Estimates, from a fitted model

# ML-estimated bandgap [electron-volts]; ML-estimated thermal conductivity k [W/(m K)]
Y2Cu3V4O16, 2.09, 2.98
S$_{0.96}$O$_{0.04}$ (P3$_{1}$21), 2.75, 1.75
SmV$_{2}$Bi$_{0.94}$Sb$_{0.06}$O$_{8}$, 2.62, 2.03
Co1 O3 S2, 3.41, 3.29
Br3 Cs1 Pt1, 2.03, 0.59
Cs$_{2}$AgBi$_{0.27}$Sb$_{0.73}$Br$_{6}$ (Fm-3m), 2.13, 0.352
Bi1 Li1 Se2, 0.21, 0.81
GaCuBr4, 3.47, 0.91
Ge1 O8 Sb2 Sr3, 3.41, 1.35
Mg$_{0.9}$Be$_{0.1}$Se$_{2}$, 2.39, 2.15
Bi1 In1 La4 S9, 1.81, 0.70
Rb2BiAgCl6, 2.67, 0.433
Dy3 In1 Se6, 1.68, 0.92
TmH$_{2}$Br$_{0.85}$I$_{0.15}$O$_{2}$, 4.96, 1.54
Ga$_{0.74}$Al$_{0.26}$N$_{0.76}$Sb$_{0.24}$, 1.29, 9.8
CsCd$_{4}$In$_{4.6}$Ga$_{0.4}$Se$_{12}$, 1.85, 0.97
Cs$_{2}$PdBr$_{1.27}$Cl$_{2.73}$ (P4/mmm), 1.90, 0.82
CdSiAg2Hg2S6, 2.00, 0.357
Cd1 Na1 Se6 Y3, 2.16, 1.26
Ba$_{5}$Sr$_{0.2}$Ca$_{1.8}$Sb$_{5}$F, 0.71, 0.75
Yb2Sm3V3O15, 3.53, 3.07
Ag1 As1 Hg1 Se3, 1.44, 0.345
Cd$_{0.85}$Hg$_{0.15}$Se, 1.12, 1.68
BS$_{0.01}$N$_{0.99}$, 5.95, 314
Ba2ZrAg2Se5, 1.28, 0.53
La$_{2}$Ga$_{0.33}$Sb$_{0.97}$Bi$_{0.03}$S$_{5}$, 1.84, 0.89
PbO$_{0.99}$S$_{0.01}$, 2.18, 2.78
Cs$_{2}$Sn$_{0.99}$Au$_{0.02}$Br$_{5.98}$, 2.68, 0.55
Sn$_{0.35}$Ge$_{0.65}$O$_{2}$, 4.09, 28.7
SnH$_{5}$CIN$_{2}$Cl$_{2}$, 2.51, 1.02
Li2 O6 W1 Zr1, 3.87, 3.40
K$_{1.92}$Na$_{0.08}$ZnSn$_{2}$Se$_{6}$, 1.96, 0.74